Within ML-r²SCAN with HSE06 band edges, a phosphorus substitutional on silicon (P_Si) in antifluorite dimagnesium silicide (in the growth environment that most promotes this defect) (remark: further charges may be stable) is found to have a midgap formation energy of -0.03 eV.
A sulfur vacancy defect (Vac_S) in changchengite (BiIrS) (in the growth environment that most promotes this defect) was studied in ML-r²SCAN with HSE06 band edges (remark: further charges may be stable), where its midgap formation energy equals 2.41 eV.
N on C's site in ZnGaCN3 (Cc) (in the growth that favours it most) was studied in ML-r²SCAN with HSE06 band edges (remark: further charges may be stable), where its midgap formation energy equals 3.34 eV.
Within ML-r²SCAN with HSE06 band edges, a barium-on-ytterbium antisite defect (Ba_Yb) in Ba2 Bi1 O6 Yb1 (P21/c) (in the growth environment that most promotes this defect) (remark: further charges may be stable) is found to have a midgap formation energy of 2.47 eV.
Within ML-r²SCAN with HSE06 band edges, a sulfur substitutional on nitrogen (S_N) in Ca3 N3 V1 (Cmcm) (in the growth environment that most promotes this defect) (remark: further charges may be stable) is found to have a midgap formation energy of 1.85 eV.
The vanadium self-interstitial in calcium pyrovanadate (Ca2V2O7) (Imma) (in the growth environment that most promotes this defect) was studied in ML-r²SCAN with HSE06 band edges (remark: further charges may be stable), where its midgap formation energy equals -1.24 eV.
Within ML-r²SCAN with HSE06 band edges, a sulfur substitutional on phosphorus (S_P) in Ag3 P6 Si3 Sn2 (I-43m) (in the growth environment that most promotes this defect) (remark: further charges may be stable) is found to have a midgap formation energy of 1.30 eV.
Interstitial H in Ba2InSbO6 (Fm-3m) (in the growth that favours it most) was studied in ML-r²SCAN with HSE06 band edges (remark: further charges may be stable), where its midgap formation energy equals 0.00 eV.
A hydrogen interstitial (H_i) in Mo1 O4 Sn2 (Pbam) (in the growth environment that most promotes this defect) was studied in ML-r²SCAN with HSE06 band edges (remark: further charges may be stable), where its midgap formation energy equals 0.99 eV.
Within ML-r²SCAN with HSE06 band edges, N on O's site in LiTa3O8 (C2/c) (in the growth that favours it most) (remark: further charges may be stable) is found to have a midgap formation energy of 1.90 eV.
S on Cd's site in CdZnS2 (I-42d) (in the growth that favours it most) was studied in ML-r²SCAN+rVV10 with HSE06 band edges (remark: further charges may be stable), where its midgap formation energy equals 2.10 eV.
Within ML-r²SCAN+rVV10 with HSE06 band edges, Pt on Pd's site in PdPtS4 (P21/c) (in the growth that favours it most) (remark: further charges may be stable) is found to have a midgap formation energy of 0.24 eV.
S on F's site in K2CaPbF6 (P3121) (in the growth that favours it most) was studied in ML-r²SCAN with HSE06 band edges (remark: further charges may be stable), where its midgap formation energy equals 2.35 eV.
Within ML-r²SCAN+rVV10 with HSE06 band edges, a boron substitutional on magnesium (B_Mg) in Hg1 Mg3 Se4 (Pmn21) (in the growth environment that most promotes this defect) (remark: further charges may be stable) is found to have a midgap formation energy of 1.03 eV.
The zinc self-interstitial (Zn_i) in spinel ZnSc2O4 (in the growth environment that most promotes this defect) was studied in ML-r²SCAN with HSE06 band edges (remark: further charges may be stable), where its midgap formation energy equals 0.52 eV.
Ga on Al's site in GaAlO3 (Pna21) (in the growth that favours it most) was studied in ML-r²SCAN with HSE06 band edges (remark: further charges may be stable), where its midgap formation energy equals 0.06 eV.
An oxygen-on-indium antisite defect (O_In) in silver indium oxide (AgInO2) (R-3m) (in the growth environment that most promotes this defect) was studied in ML-r²SCAN with HSE06 band edges (remark: further charges may be stable), where its midgap formation energy equals 4.90 eV.
Within ML-r²SCAN with HSE06 band edges, an arsenic vacancy defect (Va_As) in Ag2 As1 O6 V1 (P-1) (in the growth environment that most promotes this defect) (remark: further charges may be stable) is found to have a midgap formation energy of 5.53 eV.
Within an ML model of the study of a defect (r²SCAN+rVV10, against HSE06's band edges), a nitrogen substitutional on sulfur (N_S) in Ca4 S3 Se1 (P-1) (remark: further charges may be stable) is found to have a formation energy of the defect with the Fermi level at mid-gap, under growth conditions that favour it of 1.34 eV.
Within ML-r²SCAN with HSE06 band edges, a hydrogen interstitial (H_i) in O7 Pb1 Ti3 (P21/m) (in the growth environment that most promotes this defect) (remark: further charges may be stable) is found to have a midgap formation energy of 0.30 eV.
Within an ML model of the study of a defect (r²SCAN, against HSE06's band edges), a niobium substitutional on tungsten (Nb_W) in tungstia (WO3) (P21/c) (remark: further charges may be stable) is found to have a formation energy of the defect with the Fermi level at mid-gap, under growth conditions that favour it of 1.37 eV.
A hydrogen interstitial (H_i) in B18 C1 Si4 Y1 (C2/m) (in the growth environment that most promotes this defect) was studied in ML-r²SCAN with HSE06 band edges (remark: further charges may be stable), where its midgap formation energy equals 1.33 eV.
Within ML-r²SCAN with HSE06 band edges, the potassium self-interstitial (K_i) in H1 K1 O8 P2 Zn2 (P-1) (in the growth environment that most promotes this defect) (remark: further charges may be stable) is found to have a midgap formation energy of 1.09 eV.
Within ML-r²SCAN with HSE06 band edges, the sulfur self-interstitial (S_i) in Cd2 Ge1 S4 (Fd-3m) (in the growth environment that most promotes this defect) (remark: further charges may be stable) is found to have a midgap formation energy of 1.30 eV.
Within ML-r²SCAN with HSE06 band edges, Si on Ge's site in Al2GeSiTe6 (P31m) (in the growth that favours it most) (remark: further charges may be stable) is found to have a midgap formation energy of 0.30 eV.
The oxygen self-interstitial (O_i) in Al1 Nb1 O8 Sr4 (P21/c) (in the growth environment that most promotes this defect) was studied in ML-r²SCAN with HSE06 band edges (remark: further charges may be stable), where its midgap formation energy equals 1.42 eV.
Within ML-r²SCAN with HSE06 band edges, a fluorine substitutional on oxygen (F_O) in burnt lime (CaO) (Fm-3m) (in the growth environment that most promotes this defect) (remark: further charges may be stable) is found to have a midgap formation energy of -1.19 eV.
An yttrium vacancy defect (Vac_Y) in Mg2 O5 Y2 (P-3m1) (in the growth environment that most promotes this defect) was studied in ML-r²SCAN with HSE06 band edges (remark: further charges may be stable), where its midgap formation energy equals 0.85 eV.
A lanthanum substitutional on aluminum (La_Al) in Al1 O6 Sc3 (Ia-3) (in the growth environment that most promotes this defect) was studied in ML-r²SCAN with HSE06 band edges (remark: further charges may be stable), where its midgap formation energy equals 1.94 eV.
Within ML-r²SCAN+rVV10 with HSE06 band edges, the selenium self-interstitial (Se_i) in Mg8 Se1 Te7 (R3m) (in the growth environment that most promotes this defect) (remark: further charges may be stable) is found to have a midgap formation energy of 1.88 eV.
Within an ML model of the study of a defect (r²SCAN, against HSE06's band edges), a titanium substitutional on scandium (Ti_Sc) in zinc-blende scandium monophosphide (remark: further charges may be stable) is found to have a formation energy of the defect with the Fermi level at mid-gap, under growth conditions that favour it of 0.77 eV.
An oxygen substitutional on fluorine (O_F) in Ag2 F2 S1 Se1 Sr2 (Pmma) was studied in an ML model of the study of a defect (r²SCAN+rVV10, against HSE06's band edges) (remark: further charges may be stable), where its formation energy of the defect with the Fermi level at mid-gap, under growth conditions that favour it equals 0.59 eV.